Estimates, from a fitted model

For each compound: ML-estimated band gap [electronvolts]; ML-estimated Debye temperature [kelvins]
In$_{0.8}$Tm$_{0.2}$VO$_{4}$: 3.15 403
Bi$_{12}$Ge$_{0.95}$Si$_{0.05}$O$_{20}$: 3.23 241
SrFeBO$_{4}$: 2.34 447
Ba3Zr2WO9: 1.75 473
CsNa2Li4Al7O14: 6.64 577
Cd0.97Hg0.03S: 2.30 213
Zn0.2Ni2.8O4: 1.25 479
EuAuO$_{3}$ (Pnma): 2.02 290